At the ML-r2SCAN level, the (010) surface of HBiCl4 in P2/c shows a surface energy of 0.1 J/m2.
At the ML-r²SCAN+U level, Ti₄Co₃CaO₁₂(100) in Im-3, No. 204 shows a surface energy of 1.4 J/m2.
According to ML-r2SCAN, orthorhombic perovskite CoYO₃(100) has a surface energy of 1.8 J/m2.
At the ML-r²SCAN+rVV10 level, SnCaTe₂(0001) in R-3m, No. 166 shows a surface energy of 0.4 J/m2.
At the ML-r2SCAN level, In₂Pd₁₃(511) in C2/m, No. 12 shows a surface energy of 1.4 J/m2.
At the ML-r2SCAN level, Sn₃Zr₉C₈(01-12) in R-3m, No. 166 shows a surface energy of 1.7 J/m2.
At the ML-r2SCAN level, TaAgO₃(11-20) in R3c, No. 161 shows a surface energy of 1.1 J/m2.
At the ML-PBEsol level, Ga₄PtAu₁₅(001) in P4/mmm, No. 123 shows a surface energy of 1.0 J/m2.